Machine-learning estimates, not calculations

[ML-predicted r²SCAN] rutile titanium dioxide, antimony hopping between interstitial positions, 1- charge state: migration barrier = 1.15 eV
[ML-predicted r²SCAN] monoclinic zirconia, silicon–vacancy pair moving on the oxygen sublattice, neutral charge state: migration barrier = 2.63 eV